A fitted model's guesses (not first-principles results).

crystal	theory	remark	electron barrier [eV]
1L-ZrS2/Ti3C2Cl2	ML-r2SCAN+rVV10 with HSE06 band edges	this method failed a lab check	0.3
monolayer antimonene on Cr(110)	ML-r2SCAN+rVV10 with HSE06 band edges	this method failed a lab check	0.8
1L-PbI2/osmium(0001)	ML-r2SCAN+rVV10 with HSE06 band edges	this method failed a lab check	0.2
1L-MoTe2/iridium ditelluride	ML-r2SCAN+rVV10 with HSE06 band edges	this method failed a lab check	0.9
monolayer SnS on WSi2(110)	ML-r2SCAN+rVV10 with HSE06 band edges	this method failed a lab check	0.8
monolayer MoTe2 on Ti3C2Cl2	ML-r2SCAN+rVV10 with HSE06 band edges	this method failed a lab check	0.9
monolayer GeS on Bi(0001)	ML-r2SCAN+rVV10 with HSE06 band edges	this method failed a lab check	1.1
monolayer arsenene on VTe2	ML-r2SCAN+rVV10 with HSE06 band edges	this method failed a lab check	1.2
1L-WS2/rhodium ditelluride	ML-r2SCAN+rVV10 with HSE06 band edges	this method failed a lab check	1.1
monolayer PbI2 on NbSe2	ML-r2SCAN+rVV10 with HSE06 band edges	this method failed a lab check	1.5
monolayer PdS2 on TiTe2	ML-r2SCAN+rVV10 with HSE06 band edges	this method failed a lab check	1.0
monolayer GeSe on TiTe2	ML-r2SCAN+rVV10 with HSE06 band edges	this method failed a lab check	1.6
monolayer WSSe (S side down) on Ag(110)	ML-r2SCAN+rVV10 with HSE06 band edges	this method failed a lab check	0.3
1L-ZrNCl/indium(101)	ML-r2SCAN+rVV10 with HSE06 band edges	this method failed a lab check	0.2
1L-BiOI/vanadium ditelluride	ML-r2SCAN+rVV10 with HSE06 band edges	this method failed a lab check	0.0
1L-WSe2/vanadium(110)	ML-r2SCAN+rVV10 with HSE06 band edges	this method failed a lab check	0.8
monolayer PtSe2 on Fe(110)	ML-r2SCAN+rVV10 with HSE06 band edges	this method failed a lab check	1.1
1L-BiOCl/CuZn(110)	ML-r2SCAN+rVV10 with HSE06 band edges	this method failed a lab check	-0.1
1L-ZrS2/cadmium(0001)	ML-r2SCAN+rVV10 with HSE06 band edges	this method failed a lab check	0.3
1L-ZrSe2/vanadium diselenide	ML-r2SCAN+rVV10 with HSE06 band edges	this method failed a lab check	0.4
1L-MoSSe (Se side down)/cobalt disilicide (111)	ML-r2SCAN+rVV10 with HSE06 band edges	this method failed a lab check	1.4
1L-MoTe2/tantalum disulfide	ML-r2SCAN+rVV10 with HSE06 band edges	this method failed a lab check	1.4
1L-PbI2/rhodium ditelluride	ML-r2SCAN+rVV10 with HSE06 band edges	this method failed a lab check	0.8
1L-PdSe2/iridium(111)	ML-r2SCAN+rVV10 with HSE06 band edges	this method failed a lab check	1.1